Machine-learning estimates, not calculations

| Crystal | Theory | Remark | Work of separation [J/m²] |
|---|---|---|---|
| tetragonal WSi₂(001)/trigonal BaMg₂As₂(101̄1) interface | ML-r2SCAN+rVV10 | this method failed a lab check: work of separation | 1.03 |
| P-3m1 PtSe2(0001) on P213 FeSi(100) | ML-r2SCAN+rVV10 | this method failed a lab check: work of separation | 1.41 |
| MAX-phase Ti₂AlN(0001)/cubic Rb₂S(110) interface | ML-r2SCAN+rVV10 | this method failed a lab check: work of separation | 1.14 |
| orthorhombic V₂B₃(111)/cubic CoGa(110) interface | ML-r2SCAN+rVV10 | - | 3.33 |
| P63/mcm Zr5Al3C(0001) on Pm-3m LuPd(111) | ML-r2SCAN+rVV10 | - | 3.79 |
| Pm-3m FeNi3(110) on I-42d AgGaTe2(110) | ML-r2SCAN+rVV10 | this method failed a lab check: work of separation | 2.25 |
| cubic RuAl(100)/tetragonal TiSb₂(110) interface | ML-r2SCAN+rVV10 | - | 4.12 |
| Fe(110) in contact with In₂O₃(011̄2) (corundum structure) | ML-r2SCAN+rVV10 | this method failed a lab check: a work of adhesion's change between two substrates | 2.49 |
| TiSi₂(001) [Cmcm]/cubic NdSe(100) interface | ML-r2SCAN+rVV10 | - | 1.52 |
| cubic DyH₂(110)/monoclinic TaSe₃(102̄) interface | ML-r2SCAN+rVV10 | - | 1.5 |
| tetragonal Zr₂Si(211)/AlB2-type YbSi₂(101̄1) interface | ML-r2SCAN+rVV10 | - | 2.44 |
| cubic ScPt₃(100)/trigonal MgAl₂C₂(0001) interface | ML-r2SCAN+rVV10 | this method failed a lab check: work of separation | 3.19 |
| Ir(001) in contact with NbSi₂(112̄1) (C40 structure) | ML-r2SCAN+rVV10 | this method has passed no lab check, and failed one on pairs that react | 5.3 |
| cubic Fe₃O₄(100)/antifluorite K₂Te(110) interface | ML-r2SCAN+rVV10 | this method failed a lab check: work of separation | 0.71 |
| monoclinic MoO₂(100)/hexagonal AlN(112̄0) interface | ML-r2SCAN+rVV10 | this method failed a lab check: work of separation | 3.24 |
| tetragonal NbAs(103)/rhombohedral RbNdSe₂(0001) interface | ML-r2SCAN+rVV10 | this method failed a lab check: work of separation | 0.36 |
| I4/mcm Ni2B(110) on C2/c SrSiO3(10-1) | ML-r2SCAN+rVV10 | this method failed a lab check: work of separation | 0.97 |
| hexagonal Ti₅Si₃(0001)/rhombohedral Bi₃Se₄(0001) interface | ML-r2SCAN+rVV10 | - | 2.81 |
| cubic Ir(110)/hexagonal LaCu₂(101̄1) interface | ML-r2SCAN+rVV10 | - | 4.26 |
| tetragonal NbP(001)/tetragonal SnO₂(110) interface | ML-r2SCAN+rVV10 | this method failed a lab check: work of separation | 3.58 |
| cubic Mo₃Si(110)/CsCl-type LiTl(110) interface | ML-r2SCAN+rVV10 | - | 2.5 |
| cubic ZrRh₃(110)/tetragonal YSi₂(001) interface | ML-r2SCAN+rVV10 | - | 5.2 |
| Pm-3n Nb3Pt(111) on C2/m TaTe2(20-1) | ML-r2SCAN+rVV10 | - | 2.5 |
| Fm-3m Th(100) on P63/mmc Hf(0001) | ML-r2SCAN+rVV10 | - | 2.82 |